Machine-learning estimates, not calculations

C15 YNi2 (110)/tetragonal Nb3Si (100) interface by estimated r²SCAN+rVV10 -> work of separation 4.1 J/m²
δ-NbN (100)/monoclinic ZnAs2 (010) interface by estimated r²SCAN+rVV10 (remark: this method failed a lab check: work of separation) -> work of separation 0.7 J/m²
tetragonal V5Si3 (110)/fcc Th (111) interface by estimated r²SCAN+rVV10 -> work of separation 3.3 J/m²
cubic Mg2Sn (111)/rhombohedral Sb2TeSe2 (0001) interface by estimated r²SCAN+rVV10 -> work of separation 0.5 J/m²